Estimates, from a fitted model

For each compound: ML-estimated hardness [GPa]; ML-estimated Debye temperature θ_D [K]
rhenium(V) oxide | 12.0 407
CsGdSe2 | 1.52 195
SiAu3 | 3.00 160
MnReCl4O18 | 1.65 235
Nb2.06Cr0.94 | 4.80 358
BaAl2GeS6 | 4.70 292
Sc2SnPt6 | 4.74 275
ScB0.71Rh3C0.29 | 8.9 397
Hf2SiSn | 5.9 292
RbGe10 | 3.90 268
Cr0.2Mn0.012Ni0.4Fe0.388 | 1.89 440
Rb2Te(BO3)2 | 3.06 273
orthorhombic GeCuO2 (Pmna) | 5.5 366
Er0.931Mg2.061Al0.0079Ga0.0001 | 2.29 276
Mo5SnC2 | 7.3 412
cubic Ta0.97Re0.03 (Im-3m) | 1.81 261
Sc3Fe5O12 | 10.7 606
GeTa3 | 9.4 257
Li0.99Ca0.01 | 0.080 304
MgGe | 3.53 347
Na2NbAgPb3S7 | 1.16 210
Hf0.46Ta0.54C0.94 | 21.6 574
Ir2Hf0.81Ti0.19 | 9.5 300
SrRhPb | 2.85 182